* amorphous Si0.57Zr0.22Mg0.21O0.535N0.837: ML-r2SCAN with HSE06's shift (remark: a learned potential made the glass; this method failed a lab check) estimated Tauc gap 3.69 eV
* amorphous Zr51Hf49 oxynitride with 83% N: ML-r2SCAN with HSE06's shift (remark: a learned potential made the glass; this method failed a lab check) estimated Tauc gap 2.71 eV
* amorphous 25.8Al2O3–31.4SrO–23.9MgO–18.9SiO2 (mol%): ML-r2SCAN with HSE06's shift (remark: a learned potential made the glass; this method failed a lab check) estimated Tauc gap 5.34 eV
* amorphous 93MgO–7HfO2 (mol%): ML-r2SCAN with HSE06's shift (remark: a learned potential made the glass; this method failed a lab check) estimated Tauc gap 4.51 eV
* amorphous In36Te54S10: ML-r2SCAN with HSE06's shift (remark: a learned potential made the glass; this method failed a lab check) estimated Tauc gap 0.93 eV
* amorphous Si68Ba32 oxynitride with 9% N: ML-r2SCAN with HSE06's shift (remark: a learned potential made the glass; this method failed a lab check) estimated Tauc gap 5.60 eV
* amorphous Al4Ge3Se84Te9: ML-r2SCAN with HSE06's shift (remark: a learned potential made the glass; this method failed a lab check) estimated Tauc gap 1.25 eV
* amorphous 56SiO2–33CaO–11ZrO2 (mol%): ML-r2SCAN with HSE06's shift (remark: a learned potential made the glass; this method failed a lab check) estimated Tauc gap 5.89 eV
* amorphous 65.8Al2O3–24.6ZnO–9.6Ga2O3 (mol%): ML-r2SCAN with HSE06's shift (remark: a learned potential made the glass; this method failed a lab check) estimated Tauc gap 4.48 eV
* amorphous 23.5La2O3–38.3HfO2–38.3WO3 (mol%): ML-r2SCAN with HSE06's shift (remark: a learned potential made the glass; this method failed a lab check) estimated Tauc gap 4.40 eV
* amorphous Ge19Te81: ML-r2SCAN with HSE06's shift (remark: a learned potential made the glass; this method failed a lab check) estimated Tauc gap 0.60 eV
* amorphous 59.4SiO2–25TiO2–11.5SrO–4.2Al2O3 (mol%): ML-r2SCAN with HSE06's shift (remark: a learned potential made the glass; this method failed a lab check) estimated Tauc gap 4.67 eV
* amorphous Ga34Se46Nb20: ML-r2SCAN with HSE06's shift (remark: a learned potential made the glass; this method failed a lab check) estimated Tauc gap 1.63 eV
* amorphous Al0.46Hf0.28Si0.26O0.777N0.662: ML-r2SCAN with HSE06's shift (remark: a learned potential made the glass; this method failed a lab check) estimated Tauc gap 4.13 eV
* amorphous Al0.48Si0.33La0.19O1.45N0.143: ML-r2SCAN with HSE06's shift (remark: a learned potential made the glass; this method failed a lab check) estimated Tauc gap 5.72 eV
* amorphous 57B2O3–18.4Al2O3–24.6ZnO (mol%): ML-r2SCAN with HSE06's shift (remark: a learned potential made the glass; this method failed a lab check) estimated Tauc gap 6.03 eV
* amorphous Fe44Si31Mo25 oxide: ML-r2SCAN with HSE06's shift (remark: a learned potential made the glass; this method failed a lab check) estimated Tauc gap 4.15 eV
* amorphous Hf0.66Sr0.34O0.617N0.695: ML-r2SCAN with HSE06's shift (remark: a learned potential made the glass; this method failed a lab check) estimated Tauc gap 3.15 eV
* amorphous 72.7SrO–13.6Al2O3–13.6MgO (mol%): ML-r2SCAN with HSE06's shift (remark: a learned potential made the glass; this method failed a lab check) estimated Tauc gap 4.34 eV
* amorphous Sn40Lu40C20 oxide: ML-r2SCAN with HSE06's shift (remark: a learned potential made the glass; this method failed a lab check) estimated Tauc gap 3.63 eV
* amorphous Y71Ge29 oxide: ML-r2SCAN with HSE06's shift (remark: a learned potential made the glass; this method failed a lab check) estimated Tauc gap 5.07 eV
* amorphous 55.8Al2O3–25Lu2O3–11.5La2O3–7.7SnO2 (mol%): ML-r2SCAN with HSE06's shift (remark: a learned potential made the glass; this method failed a lab check) estimated Tauc gap 5.29 eV
* amorphous P43Ge5Si45S7: ML-r2SCAN with HSE06's shift (remark: a learned potential made the glass; this method failed a lab check) estimated Tauc gap 1.42 eV
* amorphous Ge24As7Se64Te5: ML-r2SCAN with HSE06's shift (remark: a learned potential made the glass; this method failed a lab check) estimated Tauc gap 1.61 eV